Estimates only: a machine-learned model predicted what each named method would give, and no value below is a calculation or measurement. Some random noise has been added.

With the ML-HSE functional, the binding energy (separated minus paired, all defects neutral) for an extra Cu atom on the monolayer and a single Be atom replacing Te side by side in single-layer MoTe2 works out to 1.9 eV.
For a system consisting of a substitutional Sb atom at the junction of Pt and Ge(110) (remark: an idealized interface), the ML-r²SCAN bulk-to-interface segregation energy is -0.96 eV.
According to ML-HSE, the E_b for neutral defects (energy released on pairing) for a Fe–Ba defect pair (FeMo–BaMo) in 2H-MoS2 equals 0.9 eV.
We report the ML-HSE binding energy (positive if they attract) (between neutral defects) for an interstitial Mn atom adjacent to a H substitutional on O (Mn_i–H_O) in corundum (aluminum oxide) as about 3.7 eV.
For reference, the ML-r²SCAN film-substrate work of separation (including relaxation, with the impurity remaining on the surface where it is more stable) for an overlayer of Re(0001) on YVO4(100) with C at 0.36 monolayer coverage at the buried interface (remark: not checked against measurements) is 0.7 J m-2.
